Pna21 ZnSiN2(100) on Pnma CsPbBr3(010) / ML-r2SCAN+rVV10 with HSE06 band edges / VBM of ZnSiN$_{2}$ relative to CsPbBr$_{3}$ -1.56 eV
Al2 Cu1 Ga8 Ir9 Zn1 in P$\bar{3}$1m, trigonal / ML-r2SCAN / K$_{0}$ 220 GPa
La1 Li1 O12 P4 in C2/c, monoclinic / ML-r2SCAN / hole mass 15.7 mₑ
Ru in P6$_{3}$/mmc, hexagonal, dilute limit of Ag doping / ML-r2SCAN / solution energy E$_{sol}$ (elemental solute reference) 2.03 eV
orthorhombic GeSe(100)/tetragonal Ba$_{2}$ZrO$_{4}$(001) / ML-r2SCAN+rVV10 with HSE06 band edges / VBM of GeSe relative to Ba$_{2}$ZrO$_{4}$ 2.06 eV
Ag2 O6 Rh1 in Pc, monoclinic, Ag/Rh site exchange, charge: 0 / ML-r2SCAN / formation energy of a close antisite pair 0.80 eV
ZnF$_{2}$(110) (rutile type) with a V(110) overlayer / ML-r2SCAN+rVV10 (remark: this method failed a lab check) / W$_{sep}$ 1.63 J m-2
amorphous silicon magnesium oxynitride (Si$_{0.8}$Mg$_{0.2}$O$_{0.554}$N$_{0.831}$) / ML-r2SCAN+rVV10 (remark: a learned potential made the glass) / elastic modulus (E) 174 GPa
Pd(111)/1L-WSi$_{2}$N$_{4}$ junction / ML-r2SCAN+rVV10 / W$_{ad}$ (unrelaxed) 0.62 J m-2
VB/GaAs(110) interface / ML-r2SCAN / interfacial energy γ 2.13 J m-2
Ca3 Cl2 Cu2 F6 N2 Ti1 in P1, triclinic / ML-r2SCAN (remark: without LO-TO splitting) / highest optical phonon frequency at Γ 899 cm-1
Ca3 O16 Sr2 Ti2 Zn1 Zr2 in C2, monoclinic, neutral Ti vacancy (V$_{\mathrm{Ti}}$), Ti-rich limit / ML-r2SCAN / E$_{f}$ 13.53 eV
La1 Nb3 O14 Pb3 Ti1 in P1, triclinic, (001) slab, from the bulk band edges / ML-HSE06 / ionization energy 6.08 eV
Ba1 I2 O6 in Fdd2, orthorhombic / ML-r2SCAN (remark: without LO-TO splitting) / highest optical phonon frequency at Γ 810 cm-1
monoclinic HgCdO$_{2}$(010)/orthorhombic BaTiO$_{3}$(100) / ML-r2SCAN+rVV10 with HSE06 band edges / VBM of HgCdO$_{2}$ relative to BaTiO$_{3}$ 0.36 eV
amorphous Al$_{0.58}$Zr$_{0.29}$Pb$_{0.09}$Ta$_{0.04}$O$_{x}$ / ML-r2SCAN (remark: a learned potential made the glass) / static dielectric constant 14.4